Machine-learning estimates, not calculations

[surrogate r²SCAN] SiC (P63mc, hexagonal), interstitial manganese (Mn_i) diffusion, 4H, +2 charge state: migration barrier = 2.91 eV
[ML-estimated r²SCAN] GeO2 (P3121, trigonal), interstitial carbon (C_i) diffusion, α-quartz, +4 charge state: migration barrier = 1.32 eV
[surrogate r²SCAN] C (Fd-3m, cubic), interstitial silicon (Si_i) diffusion, diamond-cubic, +2 charge state: migration barrier = 2.67 eV
[ML-r²SCAN] CdTe, interstitial manganese (Mn_i) diffusion, neutral: migration barrier = 0.41 eV
[estimated HSE] Y2O3 (Ia-3, cubic), interstitial fluorine (F_i) diffusion, bixbyite, +1 charge state: migration barrier = 2.37 eV
[ML-r²SCAN] ZnO, vacancy-assisted diffusion of substitutional iron on zinc sites, -1 charge state: migration barrier = 1.09 eV
[surrogate r²SCAN] Au, vacancy-assisted diffusion of substitutional cobalt on gold sites: migration barrier = 0.73 eV
[ML-HSE] La2O3 (P-3m1, trigonal), interstitial bromine (Br_i) diffusion, hexagonal, -1 charge state: migration barrier = 0.93 eV
[surrogate r²SCAN] GaP, interstitial carbon (C_i) diffusion, -1 charge state: migration barrier = 0.9 eV
[ML-r²SCAN] ZnTe, interstitial ruthenium (Ru_i) diffusion, +3 charge state: migration barrier = 1.14 eV
[surrogate r²SCAN] TiO2 (P42/mnm, tetragonal), interstitial gold (Au_i) diffusion, rutile, -1 charge state: migration barrier = 1.18 eV
[estimated r²SCAN] ZrO2 (P42/nmc), Sr migration by the vacancy mechanism, tetragonal, on Zr's site, paired with a vacancy of Zr, charge -6: migration barrier = 3.16 eV
[ML-estimated HSE] Y3Al5O12 (Ia-3d), Zr migration by the interstitial mechanism, garnet, charge +4: migration barrier = 1.73 eV
[estimated r²SCAN] HfO2 (Pca21, orthorhombic), interstitial silicon (Si_i) diffusion, polar orthorhombic, +2 charge state: migration barrier = 1.76 eV
[estimated r²SCAN] ZrSiO4 (I41/amd), Te migration by the vacancy mechanism, zircon-type, on O's site, paired with a vacancy of O, charge 0: migration barrier = 4.07 eV
[estimated HSE] Al2O3 (C2/m, monoclinic), interstitial tantalum (Ta_i) diffusion, θ-phase, +5 charge state: migration barrier = 2.5 eV